Estimated by a model fitted to DFT

Within ML-r²SCAN+rVV10, I4₁md TaAs (103) deposited on Fm3̄m SrTe (100) (remark: this method failed a lab check: work of separation) is found to have a work of separation of 0.46 J/m². Within ML-r²SCAN+rVV10, Fm3̄m Al (111) deposited on P3₁21 GaPO₄ (0001) (remark: this method failed a lab check: work of separation) is found to have a work of separation of 2.16 J/m². Fd3̄m YPt₂ (100) deposited on P3̄m1 SiTe₂ (0001) was studied in ML-r²SCAN+rVV10, where its work of separation equals 2.09 J/m². P4/nmm LaCuOSe (101) deposited on Fm3̄m Li₃Sb (111) was studied in ML-r²SCAN+rVV10, where its work of separation equals 1.13 J/m². Cmcm YGe₃ (010) deposited on P3̄m1 CaZn₂As₂ (101̄1) was studied in ML-r²SCAN+rVV10 (remark: this method failed a lab check: work of separation), where its work of separation equals 1.44 J/m². R3̄m Bi (011̄2) deposited on Fd3̄m PrMg₂ (110) was studied in ML-r²SCAN+rVV10, where its work of separation equals 1.72 J/m². P3̄m1 PdTe₂ (0001) deposited on Fm3̄m Rb₂PtCl₆ (111) was studied in ML-r²SCAN+rVV10 (remark: this method failed a lab check: work of separation), where its work of separation equals 0.29 J/m². Within ML-r²SCAN+rVV10, Fd3̄m ScNi₂ (110) deposited on C2/m MgV₂O₆ (001) (remark: this method failed a lab check: work of separation) is found to have a work of separation of 2.42 J/m². P4/nmm Ta₂Se (001) deposited on P2₁/m Ir₄Si₅ (001) was studied in ML-r²SCAN+rVV10, where its work of separation equals 0.81 J/m². P3̄m1 CaI₂ (0001) deposited on Fm3̄m Cs₂TeBr₆ (111) was studied in ML-r²SCAN+rVV10, where its work of separation equals 0.17 J/m². P63/mmc AuSn(0001) on I4/mmm WSi2(110) was studied in ML-r²SCAN+rVV10, where its work of separation equals 2.48 J/m². P4̄m2 Si₃Ge (110) [diamond structure (100)] deposited on I4̄2d CuBSe₂ (101) was studied in ML-r²SCAN+rVV10, where its work of separation equals 1.56 J/m².